Estimates from a network trained on simulations for real and hypothetical materials (not first-principles results).

## AgAl<sub>4</sub>O<sub>7</sub> (C2/m)
ML-HSE06 hybrid DFT results
electronic permittivity: 3.82